Read every value below as a machine-learned estimate of what the stated method would give, not as a calculation or measurement. Some random noise has been added.

For the interstitial detachment energy (cost of moving the added interstitial far from the cluster, all species neutral) of C at an interstitial site held at a vacant site bordered by three Be in substitutional positions in diamond-cubic Ge (Fd-3m), estimated HSE06 hybrid DFT yields 4.37 eV.
In the estimated HSE06 hybrid DFT description of the Cr_i-Mo_i associate in diamond cubic Si (Fd-3m), the binding energy (positive if they attract) (between neutral defects) is 1.32 eV.
Evaluating the E_bind (neutral pair from neutral constituents, energy released on pairing) for an interstitial carbon atom paired with a manganese atom occupying a silicon lattice site (C_i–Mn_Si) in zinc-blende Si0.5Ge0.5 (an ordered alloy) with estimated HSE06 hybrid DFT gives 2.39 eV.
The estimated HSE06 hybrid DFT E_bind (positive if bound) for neutral defects for C at the Si position next to W at the Ge position in zinc-blende GeSi (F4̄3m, No. 216, ordered mixed crystal) is 1.2 eV.
Method: estimated HSE06 hybrid DFT; property: binding energy (positive if they attract) (between neutral defects); structure: the Hf-Pd pair (Hf_Ge–Pdᵢ) in zinc blende Si₀.₅Ge₀.₅ (F4̄3m, no. 216, atomically ordered alloy); value: 2.02 eV.
In estimated HSE06 hybrid DFT, the binding energy of the added interstitial associated with a complex of one vacancy and one Ga on adjoining lattice sites in diamond cubic silicon after capturing the H_i defect (remark: all defects neutral) is 2.2 eV.
Estimated HSE06 hybrid DFT | the zirconium-silver pair (Zr_i–Ag_Ge) in zinc-blende SiGe (alloy in an ordered configuration) | complex binding energy for neutral pair from neutral constituents (isolated defects minus complex) | about 2.1 eV
Based on estimated HSE06 hybrid DFT, the interstitial binding energy (relative to the existing neutral cluster and a distant neutral interstitial, positive if bound) for a vacancy decorated with four Mg on adjacent substitutional sites in diamond-cubic germanium (Fd$\bar{3}$m) with the Ru interstitial attached is estimated at 2.5 eV.
For a pair made of Ru at an interstitial site and Pd at an interstitial site (Ru$_{i}$–Pd$_{i}$) in diamond-cubic Ge (Fd$\bar{3}$m, No. 227), we find the estimated HSE06 hybrid DFT binding energy (positive if they attract) (between neutral defects) to be 1.27 eV.
We report the estimated HSE06 hybrid DFT binding energy (positive if they attract) (between neutral defects) for the (B_i + Co_i) complex in diamond-cubic Ge as 2.16 eV.
Turning to Re on Ge's site next to interstitial Al in zinc-blende SiGe (F-43m, an ordered alloy), the estimated HSE06 hybrid DFT E$_b$ (energy cost of separating the pair) for neutral pair from neutral constituents amounts to about 2.6 eV.
At the estimated HSE06 hybrid DFT level, the total association energy (energy released when the vacancy and all dopants come together, all species neutral) for a single B2BeV defect in diamond cubic Si (Fd-3m) is 2.5 eV.
